Estimates for ideal, clean interfaces

Task: estimate the ML-predicted r2SCAN+rVV10 result for a La₂BiO₂(101)/cubic GeTe(111) stack (remark: this method failed a lab check: work of separation).
Answer: work of separation 1.1 J m-2

Task: estimate the ML-predicted r2SCAN+rVV10 result for Fm-3m ThSe(100) on P-6m2 WN(0001).
Answer: work of separation 4.6 J m-2